Estimates from a network trained on simulations for real and hypothetical materials (not calculations)

With ML-DFT-r2SCAN, we obtain for F2InKO6Se2 [P21/m] an effective mass of electrons of 1.08 mₑ.

With ML-DFT-r2SCAN, we obtain for AlLuOSi [R-3m] (T = 300 K) a lattice thermal conductivity without isotope scattering of 7.0 W/(m·K).

Calculations on the (001) surface of O6V2Zn [C2/m] with an ML model of the study of adsorption in HSE06+D4 (starting from r2SCAN's structures) yield a H2O adsorption energy (HSE06+D4) of -0.77 eV.

Calculations on crystalline MoZrC2 on amorphous HfSiO4 with 4.5 O/nm² between them with ML-DFT-r2SCAN (remark: a learned potential made the glass; this method failed a lab check) yield an EWF of 4.15 eV.

Calculations on RbAl9Ti2O18 [P-3m1] with ML-r2SCAN0 (remark: without LO-TO splitting) yield a highest-frequency Γ mode without LO–TO splitting of 988 cm⁻¹.

Calculations on AgMg(110) on Ti-ended PbTiO3(100) (tetragonal perovskite structure) with ML-r2SCAN+rVV10 (remark: this method failed a lab check) yield a work of separation W_sep of 1.27 J/m2.

With ML-r2SCAN+rVV10, we obtain for the (001) surface of FeRh2Si4 [C2/m] a γ_surf of 1.82 J/m2.

With ML-BEEF-vdW, on RPBE's structures, we obtain for the (11-21) surface of AlMgY [P-62m] an adsorption energy ΔE_F calculated with the BEEF-vdW functional of -2.79 eV.

Calculations on cubic Fe4N(100) on top of tetragonal SmSF(001) with ML-r2SCAN+rVV10 with HSE06 band edges (remark: this method failed a lab check; 4f levels left out) yield an n-SBH of -0.14 eV.

With ML-RPBE, we obtain for the (011) surface of Fe4Sc3Si4 [Immm] a ΔE_H (RPBE) of -0.66 eV.

Calculations on S_i diffusion in Na5S8SbW [Cm] (path: the easiest) with ML-HSE06 on a learned potential's paths yield a migration barrier of 0.62 eV.

Calculations on Mo2S3 on 4H-SiC(000-1) with ML-r2SCAN with HSE06 band edges (remark: this method failed a lab check) yield an n-SBH of 1.69 eV.